Crystal, Symmetry, System, Functional, Result
Mg₈La₂Zn, Immm, -, ML-r²SCAN, stiffness matrix element C13 25 GPa
Ag₂Cr₂O₇, Imma, -, ML-r²SCAN, bulk modulus under hydrostatic loading 50 GPa
Ir(111) on Ti-ended Ti3AlC2(0001) (312 MAX structure), -, -, ML-r2SCAN+rVV10, equilibrium interfacial distance d_0 2.24 angstrom
Na2As5, P212121, -, ML-r2SCAN+rVV10, E(VB) − E(VB−1) 0.000 eV
Sr₄Y₂CoSb₂Pd, I4̄m2, -, ML-r²SCAN, Im(ε) at 633 nm 10.7
Zn₃InPTe₃, R3m, 300 K, ML-r²SCAN, upper cut-off frequency enclosing 50% of the integrated spectral thermal conductivity κ(ω) 37.2 cm⁻¹
Y₂Te₅O₁₃, P1̄, -, ML-r2SCAN+rVV10, E(VB) − E(VB−1) 0.105 eV
TbBi2O4Cl, P4/mmm, -, ML-r²SCAN, polaronic binding energy of a conduction electron 70 meV
La₃NbO₄Se₂F₂, Pnma, -, ML-r²SCAN, minimum lattice contribution to the thermal conductivity 0.89 W/(m·K)
Sc6SnP2, Immm, -, ML-r²SCAN, average volume per atom 21.2 Å³/atom
Cu₆ZrWSe₈, F4̄3m, -, ML-r²SCAN, DOS effective mass m*_DOS (holes) 2.42 m_0
Fe13Pd3, Pm-3m, -, ML-r²SCAN, unscreened Drude ħω_p 5.79 eV